Q: What does ML-r2SCAN meta-GGA give for Ge8H14C12SeS(1 0 -2) surface (space group P2_1/m, No. 11)?
A: The surface energy is 0.12 J/m².

Task: estimate the ML-r2SCAN meta-GGA result for non-crystalline (Ta2O5)0.595(BaO)0.276(Al2O3)0.129 (remark: a learned potential made the glass).
Answer: static dielectric constant 15.7

Task: estimate the ML-r2SCAN meta-GGA result for ordered Rb0.5Cs0.5Se (space group I-4m2, No. 119).
Answer: energy of formation -1.08 eV per atom

Q: What does ML-r2SCAN meta-GGA give for Mg5As2Te2 (space group P-3m1, No. 164)?
A: The shear modulus is 22.4 GPa.

Q: What does ML-r2SCAN with HSE06's shift give for non-crystalline (La2O3)0.37(HfO2)0.301(SrO)0.26(SiO2)0.068 (remark: a learned potential made the glass; this method failed a lab check)?
A: The estimated Tauc gap is 5.17 eV.

Q: What does ML-r2SCAN+rVV10 with HSE06 band edges give for a film of Ti2AlN(0001) on GaP(100) (remark: this method failed a lab check)?
A: The electron barrier is 1.42 eV.

Task: estimate the ML-r2SCAN with HSE06's shift result for amorphous Si62Hf23Sr15 oxide (remark: a learned potential made the glass; this method failed a lab check).
Answer: estimated Tauc gap 6.30 eV

Task: estimate the ML-r2SCAN meta-GGA result for UCaNa2S4 (space group I-4m2, No. 119).
Answer: mean electron mass 5.0 electron masses

Task: estimate the ML-r2SCAN+rVV10 result for CsNbS6 (space group Cc).
Answer: energy of formation -0.88 eV per atom

Task: estimate the ML-r2SCAN+rVV10 with HSE06 band edges result for substitutional Mn on the Sb site in TbSb3Te6 (space group P2_1/m, No. 11) (in the growth that favours it most) (remark: further charges may be stable).
Answer: formation energy with Fermi level in mid gap 0.00 eV

Q: What does ML-r2SCAN meta-GGA give for Mg7CaLi8P8 (space group F-43m, No. 216)?
A: The bulk modulus is 54 GPa.

Q: What does ML-r2SCAN meta-GGA give for the (105) surface of Au7Si2Sb (space group I4/mmm)?
A: The surface energy is 0.57 J/m².

Task: estimate the ML-r2SCAN+rVV10 result for Hf3Te3Se2S16(0 0 1) surface (space group P-1, No. 2) (from the bulk band edges).
Answer: ionization potential 5.74 eV

Q: What does ML-r2SCAN+rVV10 with HSE06 band edges give for orthorhombic perovskite-structured CaZrO3(001) with a Pb(111) overlayer?
A: The electron barrier is 1.88 eV.

Q: What does ML-r2SCAN meta-GGA give for BaSrMg2Ge2 (space group P4mm)?
A: The bulk modulus is 38.7 GPa.

Task: estimate the ML-HSE06 hybrid DFT result for MnZn2MgS4 (space group I-42m, No. 121).
Answer: estimated band gap 3.55 eV